Estimated by a model fitted to DFT

Within estimated r²SCAN+rVV10, NbRh₃(100) on a Bi₂Te₃(0001) substrate (remark: this method failed a lab check: work of separation) is found to have an ideal work of separation of 2.57 J m-2. Within estimated r²SCAN+rVV10, orthorhombic SrZrO₃(010) on a cubic C(100) substrate is found to have an ideal work of separation of 2.83 J m-2. Sn(101) on an Y₃Ge₅(001) substrate was studied in estimated r²SCAN+rVV10, where its ideal work of separation equals 1.24 J m-2. ThN(111) on a Mo₃Ge(111) substrate was studied in estimated r²SCAN+rVV10, where its ideal work of separation equals 3.54 J m-2. Within estimated r²SCAN+rVV10, Ir₂Si(100) on a PtS(101) substrate (remark: this method failed a lab check: work of separation) is found to have an ideal work of separation of 2.42 J m-2. Within estimated r²SCAN+rVV10, the interface between Pt(111) and YF₃(001) (remark: this method failed a lab check: a work of adhesion's change between two substrates) is found to have an ideal work of separation of 0.64 J m-2. ThN(100) on a SrCuAs(10-10) substrate was studied in estimated r²SCAN+rVV10 (remark: this method failed a lab check: work of separation), where its ideal work of separation equals 1.41 J m-2. Within estimated r²SCAN+rVV10, Er(0001) on a TaO₂(110) substrate is found to have an ideal work of separation of 3.28 J m-2. Within estimated r²SCAN+rVV10, Ta₃Al₂C(100) on a TaMoN(001) substrate is found to have an ideal work of separation of 2.92 J m-2. Hf(10-11) on a ZrS₂(0001) substrate was studied in estimated r²SCAN+rVV10 (remark: this method failed a lab check: work of separation), where its ideal work of separation equals 2.29 J m-2. RbI(100) on a LiBr(100) substrate was studied in estimated r²SCAN+rVV10, where its ideal work of separation equals 0.18 J m-2. Within estimated r²SCAN+rVV10, WC(10-10) on a Ba₅Ta₄O₁₅(0001) substrate (remark: this method failed a lab check: work of separation) is found to have an ideal work of separation of 0.63 J m-2. Within estimated r²SCAN+rVV10, Cs₂S₃(110) on a Bi₂O₂Se(112) substrate is found to have an ideal work of separation of 0.36 J m-2. P42/mnm RuO2(110) on I4/mmm NbPd3(001) was studied in estimated r²SCAN+rVV10, where its ideal work of separation equals 3.93 J m-2. hexagonal GaN(10-10) on a hexagonal BN(0001) substrate was studied in estimated r²SCAN+rVV10, where its ideal work of separation equals 0.39 J m-2. Within estimated r²SCAN+rVV10, Fm-3m HfO2(110) on Cmcm Al2TiO5(010) is found to have an ideal work of separation of 1.21 J m-2.